At the ML-DFT-r2SCAN level, Nb2V2Ni3 (C2/m, #12) shows an absorption of a small sphere in water (700 to 1350 nm) of 3.54 μm²/μm³.

At the ML-DFT-r2SCAN level, La3Sc3Ti2InAu3 (Cm, #8) shows an absorption of a small sphere in water (700 to 1350 nm) of 4.76 μm²/μm³.

At the ML-DFT-r2SCAN level, Ta9Al3Fe2Mo6Pd4 (C2/m) shows an absorption of a small sphere in water (700 to 1350 nm) of 3.52 μm²/μm³.

At the ML-DFT-r2SCAN level, La3Ru2Sn7 (Cmmm, #65) shows an absorption of a small sphere in water (700 to 1350 nm) of 5.63 μm²/μm³.

According to ML-DFT-r2SCAN, HfNi9Ga2 (P4/mmm, #123) has an absorption of a small sphere in water (700 to 1350 nm) of 2.83 μm²/μm³.

According to ML-DFT-r2SCAN, La2Ir2Sn (C2/c, #15) has an absorption of a small sphere in water (700 to 1350 nm) of 5.16 μm²/μm³.

According to ML-DFT-r2SCAN, Hf3V4Ga13Pd3 (P-1) has an absorption of a small sphere in water (700 to 1350 nm) of 3.78 μm²/μm³.

At the ML-DFT-r2SCAN level, Sr2Y2Ge2O (I4/mmm, #139) shows an absorption of a small sphere in water (700 to 1350 nm) of 5.28 μm²/μm³.